| Crystal | Symmetry | Case | Functional | Remark | Result |
|---|---|---|---|---|---|
| Ca3Ge2As4 | P21/c | Cr on As's site | ML-HSE06 | further charges may be stable | transition level above valence band (0/-1) 0.68 eV |
| ZrBe6Ga6 | Immm | (010) slab | an ML model of the study of adsorption in HSE06 (starting from r²SCAN's structures) | - | adsorption energy of H by HSE06 -0.39 eV |